Surrogate-model predictions

Crystal	Theory	Remark	Result
C2/m TiO(20-1) on P42/mnm V8N(100)	ML-predicted r2SCAN+rVV10	-	ideal work of separation (W_sep) 3.62 J m-2
Na(110) coating on SrSnO3(001)	ML-predicted r2SCAN+rVV10	this method failed a lab check: a work of adhesion's change between two substrates	separation work 1.7 J m-2
tetragonal TiAl(101)/B20 PdGa(100) stack	ML-predicted r2SCAN+rVV10	-	ideal work of separation (W_sep) 3.05 J m-2
rhombohedral LiPb(11-20)/pyrochlore Gd2Sn2O7(110) stack	ML-predicted r2SCAN+rVV10	this method failed a lab check: work of separation	ideal work of separation (W_sep) 1.1 J m-2
I-42m V3S(110) on Pm-3m MgAu(110)	ML-predicted r2SCAN+rVV10	-	ideal work of separation (W_sep) 2.1 J m-2
cubic YB12(110)/bcc Cr(110) stack	ML-predicted r2SCAN+rVV10	-	ideal work of separation (W_sep) 5.4 J m-2
orthorhombic Ir3Si4(100)/tetragonal Sr3Ti2O7(001) stack	ML-predicted r2SCAN+rVV10	this method failed a lab check: work of separation	ideal work of separation (W_sep) 1.22 J m-2
R-3c Ni3C(01-12) on P63/mmc BaNiO3(11-20)	ML-predicted r2SCAN+rVV10	this method failed a lab check: work of separation	ideal work of separation (W_sep) 1.88 J m-2
Rh(001) coating on Mo2C(101)	ML-predicted r2SCAN+rVV10	this method has passed no lab check, and failed one on pairs that react	separation work 4.82 J m-2
P63/mmc Ti2AlC(0001) on C2/m Nb6C5(11-1)	ML-predicted r2SCAN+rVV10	-	ideal work of separation (W_sep) 4.04 J m-2
hexagonal Nd(0001)/tetragonal Mo5Si3(110) stack	ML-predicted r2SCAN+rVV10	-	ideal work of separation (W_sep) 3.2 J m-2
cubic V3Ge(111)/orthorhombic Ti3B4(001) stack	ML-predicted r2SCAN+rVV10	-	ideal work of separation (W_sep) 4.31 J m-2
Pmmn Cu3Al(001) on I4/mmm Pt2Si(112)	ML-predicted r2SCAN+rVV10	-	ideal work of separation (W_sep) 2.96 J m-2
orthorhombic RuB2(001)/orthorhombic GeSe(100) stack	ML-predicted r2SCAN+rVV10	this method failed a lab check: work of separation	ideal work of separation (W_sep) 2.25 J m-2
hexagonal Ru(10-10)/hexagonal Sm(0001) stack	ML-predicted r2SCAN+rVV10	-	ideal work of separation (W_sep) 4.13 J m-2
vacancy-ordered double perovskite Cs2ZrCl6(111)/wurtz-stannite Cu2MgSiS4(010) stack	ML-predicted r2SCAN+rVV10	-	ideal work of separation (W_sep) 0.27 J m-2
hexagonal ZrNi3(10-11)/rhombohedral CaCN2(11-20) stack	ML-predicted r2SCAN+rVV10	this method failed a lab check: work of separation	ideal work of separation (W_sep) 1.32 J m-2
C2/m Al2O3(100) on P312 SrGeTeO6(11-20)	ML-predicted r2SCAN+rVV10	-	ideal work of separation (W_sep) 1.51 J m-2
hexagonal C(0001)/fcc Co(100) stack	ML-predicted r2SCAN+rVV10	-	ideal work of separation (W_sep) 0.68 J m-2
β′-NbRu(101)/cubic Pd16S7(110) stack	ML-predicted r2SCAN+rVV10	-	ideal work of separation (W_sep) 4 J m-2
D0a TaNi3(100)/orthorhombic GeSe(100) stack	ML-predicted r2SCAN+rVV10	this method failed a lab check: work of separation	ideal work of separation (W_sep) 2 J m-2
hexagonal NbSe2(0001)/hexagonal FeSn(0001) stack	ML-predicted r2SCAN+rVV10	-	ideal work of separation (W_sep) 1.41 J m-2
cubic Ir(110)/cubic ZrRu(111) stack	ML-predicted r2SCAN+rVV10	-	ideal work of separation (W_sep) 5.59 J m-2
tetragonal ZrS(001)/orthorhombic InGaN2(100) [wurtzite (11-20)] stack	ML-predicted r2SCAN+rVV10	this method failed a lab check: work of separation	ideal work of separation (W_sep) 0.81 J m-2
trigonal Ti2O(0001)/orthorhombic Ir2Si(010) stack	ML-predicted r2SCAN+rVV10	-	ideal work of separation (W_sep) 5.89 J m-2
zinc-blende BeTe(111)A/rhombohedral NaYS2(0001) stack	ML-predicted r2SCAN+rVV10	-	ideal work of separation (W_sep) 0.67 J m-2
tetragonal W5Si3(101)/tetragonal TiAl(101) stack	ML-predicted r2SCAN+rVV10	-	ideal work of separation (W_sep) 4.2 J m-2
hexagonal Re(10-11)/tetragonal SrCu2O2(100) stack	ML-predicted r2SCAN+rVV10	this method failed a lab check: work of separation	ideal work of separation (W_sep) 2.2 J m-2
tetragonal Mo3B2(201)/body-centered tetragonal In(101) stack	ML-predicted r2SCAN+rVV10	-	ideal work of separation (W_sep) 2.38 J m-2
cubic LaNi2(110)/monoclinic Lu2WO6(001) stack	ML-predicted r2SCAN+rVV10	this method failed a lab check: work of separation	ideal work of separation (W_sep) 2.36 J m-2
α2-Ti3Al(20-21)/bcc Na(110) stack	ML-predicted r2SCAN+rVV10	-	ideal work of separation (W_sep) 1.19 J m-2
hexagonal HfB2(10-11)/cubic ZrN(100) stack	ML-predicted r2SCAN+rVV10	-	ideal work of separation (W_sep) 2.36 J m-2